Estimates, from a fitted model

Columns: ML-estimated shear modulus [gigapascals]; ML-estimated Debye temperature θ_D [K]; ML-estimated thermal conductivity [W/(m K)]; ML-estimated bulk modulus K [GPa]
TmTaNi2CO8 = 71 450 2.5 155
Er2Ni5Se4S12Br8 = 12.4 190 1.4 22.4
Sc3GeN = 84 510 15 123
Eu0.92Ni4O8.51Sn3.49 (Im-3) = 46.8 330 2.6 96
Co2Se3 (Im-3m) = 43.5 320 2.6 92
zinc carbide Zn2C = 87 510 14 142
Ba3Y2Ru2Se10 = 21.5 200 0.77 53
CrS3 = 37.3 370 5.2 48.6
Sr2LuSbO6 = 78 450 3.0 151
cerium iron germanide Ce2FeGe2 = 39.3 250 1.7 74
potassium gadolinium iodide KGd2I7 = 6.6 110 0.51 13.6
MnCuP0.36As0.64 = 42.6 290 2.9 85
intermetallic Zn0.96Rh0.04 = 41.7 330 56 89
Se0.405Ta0.405CoSb = 60 310 3.2 105
Ba2Sr2P2O = 28.7 250 1.0 48.7
SrAlZn2SbAs2 = 29.4 260 1.6 53
intermetallic MgPt2 = 64 270 43 174
calcium ruthenium germanide CaRu2Ge2 = 51 310 16 107
Sn2Ge3Fe6O14 = 39.0 380 2.4 99
AsInSe2S8 = 9.5 190 1.0 14.6
K2TiS3O12 = 21.8 370 2.1 29.5
CoLi4SeO6 = 40.1 510 2.5 78
gallium beryllium oxide Ga2BeO4 = 107 670 13 210
Ti2SnSb0.8C0.2 = 53 290 9 108